ML-hybrid DFT (HSE06) gives the (110) surface of Lu2Zn2O5 (Pmn2_1, No. 31) (from the bulk band edges) an ionization energy of 6.21 eV. ML-DFT (r2SCAN) gives the (10-1) surface of Ga2S3 (gallium sesquisulfide) (C2/m, No. 12) (from the bulk band edges) an ionization energy of 6.33 eV.